A fitted model's guesses for known or invented materials (not first-principles results).

Compound, Symmetry, Theory, Widest gap in the phonon density of states [cm^-1]
CsK(BF4)2, R-3m, ML-r2SCAN meta-GGA, 249